{"formula": "amorphous SiO₂–B₂O₃–La₂O₃ (75.8 mol% SiO₂, 13 mol% B₂O₃, 11.2 mol% La₂O₃)", "xc": "ML-r2SCAN+rVV10", "remark": "a learned potential made the glass", "formation energy [eV atom⁻¹]": -3.04}
{"formula": "amorphous Si48Ni36Zr9Ti7 oxide", "xc": "ML-r2SCAN+rVV10", "remark": "a learned potential made the glass", "formation energy [eV atom⁻¹]": -2.72}
{"formula": "amorphous Bi₇₂P₁₈Si₁₀", "xc": "ML-DFT (r2SCAN)", "remark": "a learned potential made the glass", "formation energy [eV atom⁻¹]": 0.11}
{"formula": "amorphous Ca₀.₅₃Si₀.₄₇O₀.₉₁N₀.₃₇", "xc": "ML-r2SCAN+rVV10", "remark": "a learned potential made the glass", "formation energy [eV atom⁻¹]": -2.66}
{"formula": "amorphous Al91Ba9 oxide", "xc": "ML-r2SCAN+rVV10", "remark": "a learned potential made the glass", "formation energy [eV atom⁻¹]": -3.24}
{"formula": "amorphous Hf54Si46 oxide", "xc": "ML-r2SCAN+rVV10", "remark": "a learned potential made the glass", "formation energy [eV atom⁻¹]": -3.33}
{"formula": "amorphous SrO–In₂O₃–ZrO₂–ZnO (40.9 mol% SrO, 17 mol% In₂O₃, 29.2 mol% ZrO₂, 12.9 mol% ZnO)", "xc": "ML-r2SCAN+rVV10", "remark": "a learned potential made the glass", "formation energy [eV atom⁻¹]": -2.75}
{"formula": "amorphous ZnO–Y₂O₃ (83.7 mol% ZnO, 16.3 mol% Y₂O₃)", "xc": "ML-r2SCAN+rVV10", "remark": "a learned potential made the glass", "formation energy [eV atom⁻¹]": -2.25}
{"formula": "amorphous Au38Si35P27 oxide", "xc": "ML-r2SCAN+rVV10", "remark": "a learned potential made the glass", "formation energy [eV atom⁻¹]": -2.10}
{"formula": "amorphous SiO₂–ZrO₂–Al₂O₃ (71.8 mol% SiO₂, 25.6 mol% ZrO₂, 2.6 mol% Al₂O₃)", "xc": "ML-r2SCAN+rVV10", "remark": "a learned potential made the glass", "formation energy [eV atom⁻¹]": -3.12}
{"formula": "amorphous Ge₆₃Se₂₀As₁₇", "xc": "ML-r2SCAN+rVV10", "remark": "a learned potential made the glass", "formation energy [eV atom⁻¹]": 0.06}
{"formula": "amorphous Al₀.₈₄Zr₀.₁Zn₀.₀₆O₀.₉₃N₀.₄", "xc": "ML-r2SCAN+rVV10", "remark": "a learned potential made the glass", "formation energy [eV atom⁻¹]": -2.58}
{"formula": "amorphous SiO₂–B₂O₃–Al₂O₃ (72.6 mol% SiO₂, 14.6 mol% B₂O₃, 12.7 mol% Al₂O₃)", "xc": "ML-r2SCAN+rVV10", "remark": "a learned potential made the glass", "formation energy [eV atom⁻¹]": -2.89}
{"formula": "amorphous SiO₂–B₂O₃–P₂O₅ (85.1 mol% SiO₂, 12.1 mol% B₂O₃, 2.9 mol% P₂O₅)", "xc": "ML-r2SCAN+rVV10", "remark": "a learned potential made the glass", "formation energy [eV atom⁻¹]": -2.85}
{"formula": "amorphous HfO₂–In₂O₃ (70.1 mol% HfO₂, 29.9 mol% In₂O₃)", "xc": "ML-r2SCAN+rVV10", "remark": "a learned potential made the glass", "formation energy [eV atom⁻¹]": -2.90}
{"formula": "amorphous C66B23Si11 at 2.917 g/cm³", "xc": "ML-r2SCAN+rVV10", "remark": "a learned potential made the glass", "formation energy [eV atom⁻¹]": 0.48}
{"formula": "amorphous In₂O₃–Ga₂O₃–HfO₂ (56.5 mol% In₂O₃, 28.7 mol% Ga₂O₃, 14.8 mol% HfO₂)", "xc": "ML-r2SCAN+rVV10", "remark": "a learned potential made the glass", "formation energy [eV atom⁻¹]": -2.03}
{"formula": "amorphous Al55Sc24Hf21 oxide", "xc": "ML-r2SCAN+rVV10", "remark": "a learned potential made the glass", "formation energy [eV atom⁻¹]": -3.49}
{"formula": "amorphous C56Ba44 oxide", "xc": "ML-r2SCAN+rVV10", "remark": "a learned potential made the glass", "formation energy [eV atom⁻¹]": -2.74}
{"formula": "amorphous Hf₀.₇₃Si₀.₂₇O₁.₅₆N₀.₃", "xc": "ML-r2SCAN+rVV10", "remark": "a learned potential made the glass", "formation energy [eV atom⁻¹]": -3.16}
{"formula": "amorphous Ge8Si6Te86", "xc": "ML-r2SCAN+rVV10", "remark": "a learned potential made the glass", "formation energy [eV atom⁻¹]": 0.09}
{"formula": "amorphous Co₇₅B₁₃Zr₁₂", "xc": "ML-DFT (r2SCAN)", "remark": "a learned potential made the glass", "formation energy [eV atom⁻¹]": -0.03}
{"formula": "amorphous Co₇₅Ti₂₁Zr₄", "xc": "ML-DFT (r2SCAN)", "remark": "a learned potential made the glass", "formation energy [eV atom⁻¹]": -0.06}
{"formula": "amorphous HfO₂–SiO₂–SrO–ZrO₂ (50 mol% HfO₂, 22 mol% SiO₂, 17 mol% SrO, 11 mol% ZrO₂)", "xc": "ML-r2SCAN+rVV10", "remark": "a learned potential made the glass", "formation energy [eV atom⁻¹]": -3.52}